1. ScIr2Hf [R-3m, rhombohedral]: ML-r2SCAN meta-GGA E_f -1.04 eV atom⁻¹
2. AgAlSnTe4 [I-4, tetragonal]: ML-r2SCAN meta-GGA E_f -0.31 eV atom⁻¹
3. ZrRhGaZn [F-43m]: ML-r2SCAN+rVV10 predicted band gap 0.00 eV
4. ZnSe/GaAs0.9375Sb0.0625 on In0.25Al0.75As(001): ML-HSE06 with spin–orbit coupling (remark: this method failed a lab check) conduction band discontinuity ΔE_c (positive if higher in the second layer) -0.27 eV
5. BaMg51Al2Au7 [R3, rhombohedral], (10-11) slab: an ML model of the study of adsorption in HSE06+D4 (starting from r2SCAN's structures) E_ads(O) from HSE06+D4 -2.07 eV
6. fcc Au, Si as a dilute alloying solute: ML-r2SCAN meta-GGA solution energy relative to the elemental solute 0.98 eV
7. Sr2Zr11CdAl2Bi2 [I4/mmm, tetragonal]: ML-DFT (PBEsol) K_0 73 GPa
8. β-(AlxGa1−x)2O3 (x = 0.25)/β-Al1.25In0.5Ga0.25O3 heterojunction, coherently strained to (010)-oriented β-Al0.25Ga1.75O3: an ML model of a dielectric-dependent hybrid with spin–orbit coupling (remark: this method failed a lab check) conduction band discontinuity ΔE_c (positive if higher in the second layer) -0.13 eV
9. Mn4AlAsWO12 [I4122, tetragonal]: ML-HSE06 hybrid DFT predicted band gap 2.86 eV
10. AgBi6Te9 [C2/m], neutral Bi vacancy, Bi-rich: ML-r2SCAN+rVV10 E_form -0.36 eV
11. Pr3TaO7 [Cmcm, orthorhombic]: ML-r2SCAN meta-GGA m_e* 1.85 m_e
12. CaLaCu4 [F-43m], (100) surface: ML-r2SCAN meta-GGA electron work function 2.93 eV